ML estimates for materials that may not exist.

The (021) surface of Ba2CaSnTe4 in C2/c was studied in ML-r2SCAN, where its VBM depth below vacuum equals 4.38 eV. The (101) surface of Ba3GeO5 in I4/mcm was studied in ML-r2SCAN, where its VBM depth below vacuum equals 4.23 eV. Within ML-r2SCAN, a Rb2Lu4Pb4O11(11-1) slab in P-1 is found to have a VBM depth below vacuum of 4.40 eV. Within ML-r2SCAN, the (120) surface of Na4MgOF4 in P42/m is found to have a VBM depth below vacuum of 3.87 eV. Within ML-r2SCAN+U+rVV10, a Rb3MnO4(001) slab in Pc is found to have a VBM depth below vacuum of 2.94 eV. The (010) surface of Be4Bi6O13 in Amm2 was studied in ML-r2SCAN, where its VBM depth below vacuum equals 5.47 eV. Within ML-r2SCAN, a GdMgGaO4(112) slab in Pnma is found to have a VBM depth below vacuum of 5.97 eV. Within ML-r2SCAN, the (011) surface of Na3AsTeS3 in Pnma is found to have a VBM depth below vacuum of 5.19 eV. Within ML-r2SCAN, a CaGe3Se4(11-20) slab in R3m is found to have a VBM depth below vacuum of 4.80 eV. Within ML-r2SCAN, the (130) surface of CaSiO3 in Cmcm is found to have a VBM depth below vacuum of 4.96 eV. Within ML-r2SCAN+rVV10, a C12H12N2O5S(011) slab in P-1 is found to have a VBM depth below vacuum of 5.83 eV. an InSiS(01-12) slab in R-3m was studied in ML-r2SCAN+rVV10, where its VBM depth below vacuum equals 5.47 eV. Within ML-r2SCAN, the (001) surface of Mg3Mn8Cu6Si3Ge2Se16 in I222 is found to have a VBM depth below vacuum of 5.25 eV. The (310) surface of SRuO3 in Cm was studied in ML-r2SCAN, where its VBM depth below vacuum equals 5.62 eV. a Rb2Mg3S4(121) slab in Ibam was studied in ML-r2SCAN+rVV10, where its VBM depth below vacuum equals 4.73 eV. The (130) surface of KLa2CuS4 in Cmcm was studied in ML-r2SCAN+rVV10, where its VBM depth below vacuum equals 4.22 eV. a Te2SeO7(010) slab in Pmn21 was studied in ML-r2SCAN+D4, where its VBM depth below vacuum equals 8.48 eV. a cesium orthovanadate(001) slab in Pnma was studied in ML-r2SCAN, where its VBM depth below vacuum equals 3.92 eV. Within ML-r2SCAN+rVV10, a C3H5KO4(201) slab in P21/c is found to have a VBM depth below vacuum of 5.69 eV. Within ML-r2SCAN, a NaCoTeO5(110) slab in C2/c is found to have a VBM depth below vacuum of 6.06 eV. The (001) surface of Na2PbS2 in C2/c was studied in ML-r2SCAN+rVV10, where its VBM depth below vacuum equals 4.34 eV. Within ML-r2SCAN, a K6InLaSb4(001) slab in P21/m is found to have a VBM depth below vacuum of 2.53 eV. a Ga3N2O2F11(12-3) slab in P21/c was studied in ML-r2SCAN+rVV10, where its VBM depth below vacuum equals 8.43 eV. a BaCu2P2S6(10-1) slab in P-1 was studied in ML-r2SCAN, where its VBM depth below vacuum equals 5.16 eV. Within ML-r2SCAN, a Ra3Ga2O6(101) slab in I4/mmm is found to have a VBM depth below vacuum of 4.13 eV. The (010) surface of Ag6Si2OS6 in P21/c was studied in ML-r2SCAN, where its VBM depth below vacuum equals 5.79 eV. The (001) surface of BeGeO3 in Ibam was studied in ML-r2SCAN, where its VBM depth below vacuum equals 7.91 eV. a Sr2InO3I(001) slab in P4/nmm was studied in ML-r2SCAN+rVV10, where its VBM depth below vacuum equals 6.66 eV. The (110) surface of Cd3ZnS4 in I-42m was studied in ML-r2SCAN+rVV10, where its VBM depth below vacuum equals 6.32 eV. a ZnZrN2(110) slab in Pna21 was studied in ML-r2SCAN, where its VBM depth below vacuum equals 4.29 eV. an In2MgPtO6(012) slab in P21/c was studied in ML-r2SCAN, where its VBM depth below vacuum equals 5.86 eV. Within ML-r2SCAN, a Na3LaY2Te6(001) slab in C2/m is found to have a VBM depth below vacuum of 3.65 eV.